VCrGa₂ [Fm3̄m], neutral Cr vacancy (Vac(Cr)), Cr-rich limit by ML-r²SCAN → ΔE_f 0.38 eV